Surrogate-model predictions

ML-predicted r2SCAN+rVV10 gives hexagonal Mg(0001) on hexagonal CaAgAs(10-10) (remark: this method failed a lab check: work of separation) a work of interfacial separation of 1.62 J m⁻².
ML-predicted r2SCAN+rVV10 predicts that cubic YP(100) on antifluorite K2Te(110) (remark: this method failed a lab check: work of separation) has a work of interfacial separation of 0.46 J m⁻².
ML-predicted r2SCAN+rVV10 gives R32 Ni3S2(10-11) on I4/mcm CuAl2(110) a work of interfacial separation of 1.8 J m⁻².
ML-predicted r2SCAN+rVV10 predicts that bcc Mo(100) on tetragonal Cu2ZnSnSe4(100) (remark: this method failed a lab check: work of separation) has a work of interfacial separation of 3.17 J m⁻².
ML-predicted r2SCAN+rVV10 gives cubic AlAs(110) on tetragonal SnO2(110) a work of interfacial separation of 1.62 J m⁻².
ML-predicted r2SCAN+rVV10 gives P6222 CrSi2(10-10) on I41/amd HfSiO4(101) a work of interfacial separation of 1.77 J m⁻².
ML-predicted r2SCAN+rVV10 gives orthorhombic FeSe2(010) on cubic Tl2PtCl6(110) a work of interfacial separation of 0.63 J m⁻².
ML-predicted r2SCAN+rVV10 gives I4/mmm Cs2HgO2(001) on C2/m BiSe2(10-1) a work of interfacial separation of 0.47 J m⁻².
ML-predicted r2SCAN+rVV10 predicts that fcc Ag(111) on cubic Mg2Ge(111) (remark: this method failed a lab check: work of separation) has a work of interfacial separation of 1.24 J m⁻².
ML-predicted r2SCAN+rVV10 gives cubic HfRu(111) on cubic LaRu2(111) a work of interfacial separation of 3.7 J m⁻².
ML-predicted r2SCAN+rVV10 gives the Sc-terminated ScB2(11−21) (aluminium diboride type)/Ba(110) interface (remark: this method has passed no lab check, and failed one on pairs that react) a work of separation (WoS) of 1.15 J m⁻².
ML-predicted r2SCAN+rVV10 predicts that the HfO2(−111) (baddeleyite structure)/Ba(110) interface (remark: this method failed a lab check: a work of adhesion's change between two substrates) has a work of separation (WoS) of 0.94 J m⁻².
ML-predicted r2SCAN+rVV10 predicts that tetragonal Zr9S2(001) on cubic MgPd(100) has a work of interfacial separation of 3.94 J m⁻².
ML-predicted r2SCAN+rVV10 predicts that P63/mmc Mg(10-10) on P63mc GaN(11-20) (remark: this method failed a lab check: work of separation) has a work of interfacial separation of 1.71 J m⁻².
ML-predicted r2SCAN+rVV10 predicts that bcc Mo(110) on cubic ZnAl2O4(100) (remark: this method failed a lab check: work of separation) has a work of interfacial separation of 2.59 J m⁻².
ML-predicted r2SCAN+rVV10 predicts that WC-type MoP(10-11) on cubic CoSi2(111) has a work of interfacial separation of 3.13 J m⁻².
ML-predicted r2SCAN+rVV10 predicts that 1T-PdTe2(0001) on orthorhombic BaZnOS(110) (remark: this method failed a lab check: work of separation) has a work of interfacial separation of 0.6 J m⁻².
ML-predicted r2SCAN+rVV10 predicts that orthorhombic Y3Ge5(011) on L21 Co2FeAl(100) has a work of interfacial separation of 3.8 J m⁻².
ML-predicted r2SCAN+rVV10 gives tetragonal TiAl3(101) on hexagonal Hf(0001) a work of interfacial separation of 3.5 J m⁻².
ML-predicted r2SCAN+rVV10 gives cubic LuPd(100) on tetragonal Nb3B2(111) a work of interfacial separation of 3.67 J m⁻².
ML-predicted r2SCAN+rVV10 gives cubic Nb3Sn(100) on C15 NdMg2(100) a work of interfacial separation of 2.6 J m⁻².
ML-predicted r2SCAN+rVV10 predicts that Pnma Ni2Si(100) on F-43m BAs(110) (remark: this method failed a lab check: work of separation) has a work of interfacial separation of 2.22 J m⁻².
ML-predicted r2SCAN+rVV10 predicts that the TaB(101) (CrB type)/Rh(111) interface (remark: this method has passed no lab check, and failed one on pairs that react) has a work of separation (WoS) of 4.73 J m⁻².
ML-predicted r2SCAN+rVV10 gives trigonal Ti2O(01-11) on C49 ZrSi2(010) a work of interfacial separation of 3.69 J m⁻².